{"formula": "CaTaO3", "sg": "P-1", "xc": "ML-r2SCAN shifted to the HSE06 gap", "photovoltaic efficiency limit of a 0.5 μm film from direct optical transitions [%]": 22.8}